Estimates, from a fitted model

# ML-estimated hardness [GPa]; ML-estimated characteristic Debye temperature [kelvins]; ML-estimated atomic volume Ω [Å³]
Ta0.95W0.05C: 18.0, 585, 10.99
Co1.88Cr0.12FeGe: 6.1, 420, 11.80
BaIn4Se7: 2.21, 185, 28.7
HfNbCrTiZrC5: 26.0, 643, 11.20
EuPd2Si1.46Ge0.54: 4.83, 255, 18.02
Mo7B3: 21.3, 579, 12.29
CsPr2AgSe4: 1.86, 190, 29.8
VCo4: 3.05, 476, 11.28